ML-DFT (r2SCAN) predicts that the (113) facet of monoclinic Ni5Au4Zn2 (C2/m, no. 12) has a workfunction of 4.87 eV.